Machine-learning estimates, not calculations

{"formula": "α-quartz SiO2", "case": "F_i interstitial beside Sc replacing a Si atom", "xc": "estimated HSE06", "binding energy (positive if they attract) (Fermi level at the valence band's top) [eV]": 0.87}
{"formula": "4H-SiC", "case": "Mg_C-Cr_i pair", "xc": "ML-HSE06", "complex binding energy for total charge +2 [eV]": 1.9}
{"formula": "monoclinic ZrO2", "case": "Co interstitial adjacent to a single F atom replacing O", "xc": "ML-estimated HSE06", "complex binding energy for total charge -1 [eV]": 0.42}
{"formula": "periclase (MgO)", "case": "substitutional Sn on the Mg sublattice paired with an extra, interstitial Ni atom", "xc": "ML-HSE06", "pair binding energy (Sn_Mg(+2) + Ni_i(+1) → Sn_Mg–Ni_i(+3)) [eV]": -0.98}
{"formula": "InGaZnO4", "sg": "P2/m", "case": "one Ca atom in place of a host In atom immediately neighbouring Ca on the Ga sublattice, an ordered alloy", "xc": "estimated HSE06", "binding energy (positive if they attract) (Fermi level at the valence band's top) [eV]": 0.37}
{"formula": "anatase TiO2", "sg": "I41/amd", "case": "nearest-neighbour pair of substitutional Al on the Ti site and Re on the Ti sublattice", "xc": "ML-predicted HSE06", "binding energy (positive if they attract) (between neutral defects) [eV]": 2.93}
{"formula": "diamond cubic Si", "case": "interstitial Na atom in the first coordination shell of O at a site normally held by Si", "xc": "estimated HSE06", "association energy for O_Si(0) + Na_i(+1) → O_Si–Na_i(+1) [eV]": 0.9}
{"formula": "wurtzite BeO", "sg": "P63mc", "case": "nearest-neighbour pair of a single Be vacancy and Y at a site normally held by Be", "xc": "estimated HSE06", "binding energy in the neutral charge state [eV]": 8.53}
{"formula": "rutile GeO2", "sg": "P42/mnm", "case": "Cl_O-Li_Ge complex", "xc": "surrogate HSE06", "binding energy at E_F = the conduction band's bottom [eV]": 2.15}
{"formula": "diamond-cubic Ge", "case": "nearest-neighbour pair of O at an interstitial site and a single F atom replacing Ge", "xc": "ML-predicted HSE06", "binding energy of the complex formed via F_Ge(-1) + O_i(0) → F_Ge–O_i(-1) [eV]": 1.12}
{"formula": "zinc-blende AlAs", "sg": "F-43m", "case": "interstitial Li atom and an empty Al lattice site on neighbouring sites", "xc": "ML-HSE06", "stabilization energy of the pair in v_Al(0) + Li_i(+1) → v_Al–Li_i(+1) [eV]": 0.35}
{"formula": "β-Si3N4", "sg": "P63/m", "case": "single Si vacancy next to the B-on-Si substitution", "xc": "ML-predicted HSE06", "binding energy (positive if they attract) (B_Si(-1) + v_Si(-2) → B_Si–v_Si(-3)) [eV]": -0.53}
{"formula": "wurtzite GaN", "case": "As atom occupying a Ga site next to Cd in place of one Ga atom", "xc": "ML-estimated HSE06", "pair binding energy at total charge -1 [eV]": 0.25}
{"formula": "sinoite (Si2N2O)", "case": "nearest-neighbor pair of a S_O substitution and C substituting for O", "xc": "ML-HSE06", "stabilization energy of the pair in C_O(+1) + S_O(+1) → C_O–S_O(+2) [eV]": 0.97}
{"formula": "tetragonal SrTiO3", "sg": "I4/mcm", "case": "first-neighbour pair formed by the Sn_Sr substitutional defect and one Al atom in place of a host Sr atom", "xc": "estimated HSE06", "charge-conserving binding energy for Al_Sr(+1) + Sn_Sr(+2) → Al_Sr–Sn_Sr(+3) [eV]": 0.18}
{"formula": "α-SnO", "sg": "P4/nmm", "case": "substitutional Hf on the Sn site paired with Mg at a site normally held by Sn at nearest-neighbour distance", "xc": "ML-predicted HSE06", "binding energy (positive if they attract) (Hf_Sn(0) + Mg_Sn(-2) → Hf_Sn–Mg_Sn(-2)) [eV]": 0.04}
{"formula": "monoclinic HfO2", "case": "nearest-neighbour configuration of substitutional I on the O site and F occupying one O site", "xc": "ML-predicted HSE06", "complex binding energy, F_O(+1) + I_O(+3) → F_O–I_O(+4) [eV]": -0.25}
{"formula": "wurtzite ZnO", "case": "Be_Zn-Li_Zn pair", "xc": "ML-predicted HSE06", "pair binding energy for a Fermi level at the conduction band's bottom [eV]": 0.03}
{"formula": "Hf0.5Zr0.5O2 in hafnia's polar orthorhombic form, with Hf and Zr in alternate (001) planes", "case": "complex of substitutional Na on the Zr sublattice and the O vacancy", "xc": "ML-estimated HSE06", "binding energy with the Fermi level at the host's own trapped hole's level [eV]": 0.75}
{"formula": "hafnon, HfSiO4", "case": "Be on Si's site next to Be on Si's site", "xc": "estimated HSE06", "stabilization energy of the pair in Be_Si(-2) + Be_Si(-2) → Be_Si–Be_Si(-4) [eV]": -1.41}
{"formula": "zinc-blende ZnSe", "case": "As substituting for Se paired with an Y atom occupying a Zn site", "xc": "ML-estimated HSE06", "stabilization energy of the pair in As_Se(0) + Y_Zn(+1) → As_Se–Y_Zn(+1) [eV]": 0.27}
{"formula": "bulk 2H-WSe2", "case": "nearest-neighbor pair of an O_Se substitution and an As atom occupying a W site", "xc": "ML-estimated HSE06", "binding energy associated with As_W(-1) + O_Se(0) → As_W–O_Se(-1) [eV]": 0.16}
{"formula": "cuprite Cu2O", "case": "In on Cu's site next to interstitial Ni", "xc": "ML-predicted HSE06", "equilibrium binding energy at the valence band's top [eV]": -0.64}
{"formula": "diamond (C)", "case": "complex of Sc at a C site and a F atom at an interstitial site", "xc": "ML-predicted HSE06", "pair binding energy (Sc_C(+1) + F_i(-1) + h⁺ → Sc_C–F_i(+1)) [eV]": 3.3}
{"formula": "α-Al2O3", "case": "substitutional Mo on the Al sublattice paired with substitutional P on the O sublattice", "xc": "surrogate HSE06", "binding energy, neutral complex from neutral partners [eV]": 2.57}
{"formula": "cubic InP", "sg": "F-43m", "case": "Y occupying one In site as a nearest neighbour of Mg substituting for In", "xc": "surrogate HSE06", "binding energy (positive if they attract) (between neutral defects) [eV]": 0}
{"formula": "CuAu-I ordered InGaAs2", "case": "nearest-neighbor pair of substitutional iodine on the arsenic sublattice and calcium at a gallium site, an ordered alloy", "xc": "ML-estimated HSE06", "complex binding energy for total charge +1 [eV]": 0.79}
{"formula": "rhombohedral perovskite LaAlO3", "case": "substitutional Mo on the Al sublattice next to a K interstitial", "xc": "ML-estimated HSE06", "neutral-state association energy [eV]": 0.74}
{"formula": "w-AlN", "case": "C_N-O_i pair", "xc": "estimated HSE06", "energy lowering upon pairing, C_N(0) + O_i(0) → C_N–O_i(0) [eV]": 1.32}
{"formula": "bixbyite In2O3", "sg": "Ia-3", "case": "nearest-neighbor pair of a vacant In site and As replacing an O atom", "xc": "estimated HSE06", "binding energy of the complex formed via As_O(+5) + v_In(0) → As_O–v_In(+5) [eV]": 5.96}
{"formula": "zinc-blende SiGe", "case": "Be occupying one Ge site adjacent to As occupying one Ge site, an ordered alloy", "xc": "ML-estimated HSE06", "energy lowering upon pairing, As_Ge(+1) + Be_Ge(-2) → As_Ge–Be_Ge(-1) [eV]": 0.59}
{"formula": "hexagonal La2O3", "case": "Zr at a La site paired with a Mn_i interstitial", "xc": "surrogate HSE06", "complex binding energy, Zr_La(+1) + Mn_i(0) → Zr_La–Mn_i(+1) [eV]": 0.53}